Properties predicted by machine learning for materials that may not exist (not simulated directly)

* glassy aluminum lanthanum silicon titanium oxide (Al0.49La0.21Si0.15Ti0.15O1.65): ML-r2SCAN (remark: a learned potential made the glass) energy of formation per atom -3.26 eV atom⁻¹